Estimated by a model fitted to DFT

Q: What does ML-r²SCAN+rVV10 give for PaAs(100) grown on TiPtGe(100) (remark: this method failed a lab check: work of separation)?
A: The work per unit area to separate the interface into two free surfaces is 3 J/m2.

Q: What does ML-r²SCAN+rVV10 give for hexagonal C(0001) grown on Bi2Te2Se(0001) (remark: this method failed a lab check: work of separation)?
A: The work per unit area to separate the interface into two free surfaces is 0.3 J/m2.

Q: What does ML-r²SCAN+rVV10 give for TaAs2(10-1) grown on Ag2SiO3(001) (remark: this method failed a lab check: work of separation)?
A: The work per unit area to separate the interface into two free surfaces is 1.4 J/m2.

Q: What does ML-r²SCAN+rVV10 give for the BeO(10−10)/Au(111) interface (remark: this method failed a lab check: a work of adhesion's change between two substrates)?
A: The reversible work per unit area to separate the interface into two free surfaces is 0.6 J/m2.

Q: What does ML-r²SCAN+rVV10 give for K3OI(100) grown on Cu2ZnGeTe4(001)?
A: The work per unit area to separate the interface into two free surfaces is 1.3 J/m2.

Task: estimate the ML-r²SCAN+rVV10 result for K(110) on TiAl-ended Ti3AlN(001) (antiperovskite structure) (remark: this method has passed no lab check, and failed one on pairs that react).
Answer: reversible work per unit area to separate the interface into two free surfaces 0.8 J/m2

Task: estimate the ML-r²SCAN+rVV10 result for Pm-3m FeRh(110) on I-42d CuGaTe2(110) (remark: this method failed a lab check: work of separation).
Answer: work per unit area to separate the interface into two free surfaces 1.7 J/m2

Q: What does ML-r²SCAN+rVV10 give for ScAl3(100) grown on ScAs(100)?
A: The work per unit area to separate the interface into two free surfaces is 1.4 J/m2.